Estimates, from a fitted model

For each compound: ML-estimated lattice constant a [angstroms]; ML-estimated heat of formation [eV/atom]; ML-estimated volume per atom [Å³]; ML-estimated shear modulus [GPa]
Ta2PFe3 [P63/mmc, #194] = 5.728 -0.46 12.74 120
Cs4BiSbBr12 [I41/amd, #141] = 10.92 -1.3 37.1 6.1
La3W(BrO2)3 [P63/m, #176] = 9.31 -3.0 17.15 40
Ce2Ga [P63/mmc, #194] = 5.613 -0.46 28.3 22
Nd4MnS6O [P63mc] = 9.25 -2.4 21.1 34
SrKSiO3F [P-6m2, #187] = 5.751 -3.2 15.98 32
MgNiB4 [P6/mmm, #191] = 3.973 -0.27 8.55 120
KPd3O4 [Pm-3n] = 6.280 -0.9 12.70 51